Properties predicted by machine learning for real and hypothetical materials

With ML-r²SCAN+rVV10, we obtain for the tetragonal CsK2Ga2Se6S7(001) surface (I-42m, no. 121) (from the bulk band edges) an ionization potential (IP) of 4.86 eV.

With ML-r²SCAN, we obtain for a (10-11)-oriented surface of BZT (Ba3ZnTa2O9) (from the bulk band edges) an ionization potential (IP) of 5.54 eV.

With ML-HSE, we obtain for the orthorhombic FrCu2Si2IrF18(010) surface (Cmc21, no. 36) (from the bulk band edges) an ionization potential (IP) of 9.58 eV.

Calculations on the monoclinic ZnSnNb2O8(101) surface (C2/c, no. 15) (from the bulk band edges) with ML-r²SCAN yield an ionization potential (IP) of 7.95 eV.

Calculations on the (001) surface of BaIn2(P2O7)2 (P-1) (from the bulk band edges) with ML-HSE yield an ionization potential (IP) of 8.34 eV.

With ML-HSE, we obtain for the orthorhombic BeV2O6(310) surface (Pbcn, no. 60) (from the bulk band edges) an ionization potential (IP) of 9.31 eV.

With ML-r²SCAN+rVV10, we obtain for the orthorhombic TlInS2(010) surface (P212121, no. 19) (from the bulk band edges) an ionization potential (IP) of 5.85 eV.

Calculations on the triclinic Ca2V3O8(-111) surface (P-1, no. 2) (from the bulk band edges) with ML-HSE yield an ionization potential (IP) of 6.08 eV.

With ML-HSE, we obtain for the monoclinic In2Nb3F9(001) surface (C2/m, no. 12) (from the bulk band edges) an ionization potential (IP) of 4.50 eV.

With ML-r²SCAN, we obtain for the rhombohedral Ra2CaB6S12(10-11) surface (R-3, no. 148) (from the bulk band edges) an ionization potential (IP) of 6.65 eV.

Calculations on the orthorhombic ordered GaAl2O5(221) surface (Pnnm, no. 58) (from the bulk band edges) with ML-r²SCAN yield an ionization potential (IP) of 7.96 eV.

Calculations on the triclinic CsPO2Se(001) surface (P-1, no. 2) (from the bulk band edges) with ML-HSE yield an ionization potential (IP) of 5.94 eV.

With ML-r²SCAN, we obtain for the orthorhombic Y4N2O3(010) surface (Pnnm, no. 58) (from the bulk band edges) an ionization potential (IP) of 3.82 eV.

Calculations on the trigonal BaIrAsO6(0001) surface (P312, no. 149) (from the bulk band edges) with ML-r²SCAN yield an ionization potential (IP) of 2.71 eV.

With ML-HSE, we obtain for the rhombohedral NaFeO3(2-1-13) surface (R-3, no. 148) (from the bulk band edges) an ionization potential (IP) of 7.20 eV.

Calculations on the monoclinic CrSbO4(010) surface (C2/m, no. 12) (from the bulk band edges) with ML-HSE yield an ionization potential (IP) of 7.50 eV.